Learned estimates of DFT results:

We ran ML-DFT (r2SCAN) on La₂Pd₃AuLi₄ (P4̄m2, tetragonal) and found that its formation energy is -0.57 eV/atom.

When a Ta₂AlC/CdSe(0001) stack is calculated with ML-DFT (r2SCAN), the interface energy is -0.03 J/m².

When MgAu₂In (Pbam, orthorhombic) is calculated with ML-DFT (r2SCAN), the formation energy is -0.39 eV/atom.

When Pnma TiSi(001) on Ibam SiSe₂(010) is calculated with ML-r2SCAN+rVV10 with HSE06 band edges (remark: this method failed a lab check), the electron barrier is 0.51 eV.

When the Ag_Al + Al_Ag antisite pair in silver aluminium diselenide (I4̄2d, tetragonal) (charge: 0) is calculated with ML-DFT (r2SCAN), the energy to exchange two nearby atoms is 1.79 eV.

We ran ML-RPBE on the (100) facet of Co₉In₈S₂ (P1̄, triclinic) and found that its adsorption energy of H by RPBE is -0.29 eV.

We ran ML-DFT (r2SCAN) on a largely disordered Pt₃La electrode on amorphous Al₂O₃ (remark: a learned potential made the glass; this method failed a lab check) and found that its effective work function is 4.17 eV.

We ran ML-DFT (r2SCAN) on the (100) surface of Al5As4P (I-4m2) and found that its surface energy is 0.91 J/m2.

When ytterbium dodecaboride (Fm3̄m, cubic) is calculated with ML-DFT-PBEsol, the predicted band gap is 0.00 eV.

We ran ML-r2SCAN+U on the point defect Va_Mg⁰ in MgV₁₃O₁₈ (P1, triclinic) (Mg-rich regime) and found that its formation energy is 3.39 eV.

We ran ML-DFT (r2SCAN) on BaCdZr₂O₆ (R3, rhombohedral) and found that its electronic permittivity by r2SCAN is 4.43.

When Mg₂BeWN₄ (Pmn2₁, orthorhombic) is calculated with ML-hybrid DFT (HSE06), the predicted band gap is 4.42 eV.